YNi4N2 [R-3m] by ML-r2SCAN meta-GGA => volume 11 Å³/atom
RhGa7O12 [P-1], at 300 K by ML-r2SCAN meta-GGA => phonon frequency below which 50% of the heat is carried 70 cm⁻¹
RaSr2NbAs3O [P-1] by ML-r²SCAN shifted to the HSE06 gap => predicted absorption onset relative to the band gap 0.12 eV
SrRuSi [P4/nmm] by ML-r2SCAN meta-GGA => mean interband ε″ (800–2500 nm) 23
MgGa2Ge2SbPt3 [Amm2] by ML-r2SCAN meta-GGA => ρλ 19 ×10⁻¹⁶ Ω m²
RbErZnTe3 [Cmcm] by ML-r²SCAN+rVV10 and r²SCAN => hole polaron effective mass 0.5 mₑ
Al3Te5 [P21/c] by ML-r2SCAN meta-GGA => energy of cohesion 3.2 eV/atom
Fe10Co2Pd6PtRh5 [P6/mmm] by ML-r2SCAN meta-GGA => ρ × λ (worst axis) 19 ×10⁻¹⁶ Ω m²
lanthanum yttriate [C2/c] by ML-r2SCAN meta-GGA => predicted minimum direct band gap 4.6 eV
BN(110) (zinc blende type)/Nb(110) interface by ML-r²SCAN+rVV10 (remark: this method failed a lab check) => adhesion energy Wad (capped at twice the metal's surface energy) 2.8 J m-2
Tl2Co3Br8 [C2/m] by ML-HSE06 hybrid DFT => predicted Eg^dir (with SOC) 3.3 eV
Ir3Zn4 [R-3m] by ML-r2SCAN meta-GGA => interband imaginary permittivity ε″ at 1.25 eV 27